compound & theory & remark & electron barrier [eV] \\
\hline
Ta₄AlC₃(0001) contact on HfSiO₄(101) & ML-r2SCAN+rVV10 with HSE06 band edges & this method failed a lab check & 2.9 \\